Surrogate-model predictions

When the beryllium interstitial next to nitrogen replacing sulfur in 2H-WS₂ is calculated with estimated DFT-HSE06, the E_bind (> 0 is attractive) for N_S (q = -1) + Beᵢ (q = +2) ⇌ (N_S–Beᵢ) (q = +1) is 2.4 eV.
We ran estimated DFT-HSE06 on sodium replacing germanium next to magnesium replacing germanium in rutile GeO₂ (space group P4₂/mnm, no. 136) (remark: shallow levels aren't counted) and found that its transition level ε(+/0) measured from the VBM is 0.56 eV.